Estimated by a model fitted to DFT

Formula, Method, Remark, Result
Pd(001)–Na2O(110) interface, ML-estimated r²SCAN+rVV10, this method failed a lab check: a work of adhesion's change between two substrates, work of interfacial separation per unit area 1.48 J/m^2
Im-3m Fe(100) on Fm-3m Al(110), ML-estimated r²SCAN+rVV10, -, interface separation energy 4.61 J/m^2
cubic Ge(111) on a cubic AlAs(111)B substrate, ML-estimated r²SCAN+rVV10, -, interface separation energy 1.58 J/m^2
B32 LiGa(111) on a t-ZrO2(101) substrate, ML-estimated r²SCAN+rVV10, this method failed a lab check: work of separation, interface separation energy 0.84 J/m^2
hexagonal YCu5(10-10) on a Nowotny–Juza LiZnN(110) substrate, ML-estimated r²SCAN+rVV10, this method failed a lab check: work of separation, interface separation energy 2.36 J/m^2
hexagonal ZrNi3(10-10) on a monoclinic MoTe2(001) substrate, ML-estimated r²SCAN+rVV10, -, interface separation energy 1.58 J/m^2
face-centered cubic Pt(100) on a hexagonal Zr5Al3C(0001) substrate, ML-estimated r²SCAN+rVV10, -, interface separation energy 5.57 J/m^2
P63mc Ru7B3(11-20) on P21/c Pt5Se4(001), ML-estimated r²SCAN+rVV10, -, interface separation energy 2.64 J/m^2
Bi(0001) on PtCoO2(01−12) (delafossite structure), ML-estimated r²SCAN+rVV10, "this method has passed no lab check, and failed one on pairs that react", work of interfacial separation per unit area 0.88 J/m^2
cubic LuRh2(110) on an orthorhombic ZrGe2(010) substrate, ML-estimated r²SCAN+rVV10, -, interface separation energy 3.82 J/m^2
tetragonal Zr2Ni(110) on a cubic LaZn(110) substrate, ML-estimated r²SCAN+rVV10, -, interface separation energy 2.46 J/m^2
tetragonal FePt(001) on a half-Heusler ZrCoBi(100) substrate, ML-estimated r²SCAN+rVV10, this method failed a lab check: work of separation, interface separation energy 3.2 J/m^2